Fe<sub>2</sub>SrTeO<sub>6</sub> in P2<sub>1</sub>/c | ML-PBEsol+U | total IR intensity: 8173 km/mol
Ba12ZnSnAu6 in P21/m | ML-DFT-r2SCAN | lowest principal unscreened plasma frequency: 1.17 eV
ordered In<sub>0.875</sub>Al<sub>0.125</sub>P in F-43m, Pt on the In site (Pt<sub>In</sub>) | ML-DD-RSH-CAM (remark: further charges may be stable) | (0/+) defect level below the bottom of the conduction band: 1.24 eV
Co<sub>3</sub>Mo<sub>2</sub> in Fdd2 | ML-DFT-r2SCAN | bare intraband plasma frequency ħω_p: 2.65 eV
Sm<sub>10</sub>Mg<sub>3</sub>Cu<sub>2</sub>Ge<sub>2</sub>Pd<sub>3</sub>O<sub>30</sub> in P1 | ML-DFT-r2SCAN | highest phonon frequency ω<sub>max</sub>: 731 1/cm
CaSn<sub>2</sub>Te<sub>3</sub> in P-3m1 | ML-r²SCAN+rVV10 shifted to the HSE06 gap | estimated absorption onset relative to the band gap: 0.218 eV
CdTe in F-43m, Br on Te's site, in the growth that favours it most | ML-r²SCAN+rVV10 with HSE06 band edges (remark: further charges may be stable) | energy of formation for net charge 0 with the electron chemical potential at the VBM: 1.00 eV
Cu<sub>4</sub>Ga<sub>2</sub>SiGe<sub>2</sub> in R3m | ML-DFT-r2SCAN | inverse volume compressibility: 101 GPa
AlRaH<sub>5</sub> in Pbcm | ML-r²SCAN shifted to the HSE06 gap | long-wavelength refractive-index anisotropy: 0.038
Sr₂IHF₂ in P4mm, No. 99 | ML-r²SCAN+rVV10 | electron effective mass along [001]: 1.00 m0
ordered Mg<sub>0.5</sub>Zn<sub>0.5</sub>Al<sub>2</sub>H<sub>8</sub> in P-3m1 | ML-r²SCAN+rVV10 | calculated density: 1.40 g/cm^3
rhombohedral NdAlO<sub>3</sub>(0001)/trigonal Nd<sub>2</sub>O<sub>2</sub>Se(0001) interface | ML-r²SCAN+rVV10 | interface dipole potential: 0.17 eV